Properties predicted by machine learning for materials that may not exist (not calculations).

Sr$_{4}$GeN$_{4}$ (P2$_{1}$/c), N self-interstitial (N$_\text{i}$), in the growth that favours it most; ML-r2SCAN with HSE06 band edges (remark: further charges may be stable); midgap formation energy: 1.49 eV
α-Ga$_{2}$O$_{3}$(0001) covered by Ti$_{2}$Cu$_{3}$; ML-r2SCAN with HSE06 band edges (remark: this method failed a lab check); n-SBH: 0.10 eV
TlTa$_{8}$C$_{4}$S$_{8}$ (R$\bar{3}$m); ML-DFT-r2SCAN; shear elastic modulus: 29.8 GPa
Y3ZnSi3 (Imm2), Si and Y on each other's sites, charge: 0; ML-DFT-r2SCAN; E$_{f}$ (close antisite pair): 4.56 eV
amorphous SiO2/HfO2 with an oxide layer of 75% Bi and 25% Pa; ML-DFT-r2SCAN (remark: a learned potential made the glass; this method failed a lab check; the HfO2 is largely crystalline); V$_{th}$ shift: -0.551 V
AgMnSbSe3 (P212121), Sb on Mn's site, in the growth that favours it most; ML-r2SCAN with HSE06 band edges (remark: further charges may be stable); midgap formation energy: 0.86 eV
amorphous B60Hf25Si15 oxide; ML-r2SCAN+rVV10 (remark: a learned potential made the glass); density (d): 3.95 g/cm³
a-Te-Se-Si-Sb (17 at.% Se, 8 at.% Si and 7 at.% Sb, balance Te); ML-DFT-HSE06 (remark: a learned potential made the glass); predicted bandgap without tail states: 1.35 eV
Rh2Ru7 (P-31m); ML-DFT-r2SCAN; shear elastic modulus: 204 GPa
La$_{0.5}$Bi$_{0.5}$Al$_{0.25}$Sc$_{0.75}$O$_{3}$/BaZrO$_{3}$ interface, coherently strained to (001)-oriented KTaO$_{3}$; an ML model of a dielectric-dependent hybrid + spin-orbit coupling (remark: this method failed a lab check); CBO (BaZrO$_{3}$ relative to La$_{0.5}$Bi$_{0.5}$Al$_{0.25}$Sc$_{0.75}$O$_{3}$): 0.25 eV
Mn-Cr-Al compound MnCr$_{6}$Al$_{5}$ (Cmmm); ML-DFT-r2SCAN; bulk modulus B: 100 GPa
LaNbO4 (P2/c); ML-r2SCAN+U, with HSE06's ε∞; static relative permittivity: 18.2